Approximate values from a learned model for possibly hypothetical materials (not first-principles results)

crystal; theory; ΔG_seg (bulk → GB) [eV]
Pd solute in Ta at 850 K; ML-DFT (r2SCAN); -0.51